# ML estimates for known or invented materials (not calculations)

compound & space group & method & refractive index at long wavelengths \\
\hline
Cs3Rh2Br9 & P-3m1 & ML-r²SCAN+rVV10 shifted to the HSE06 gap & 2.08 \\
C$_{2}$H$_{8}$N$_{2}$S$_{2}$Zn$_{2}$ & Pbca & ML-r²SCAN+rVV10 shifted to the HSE06 gap & 1.91 \\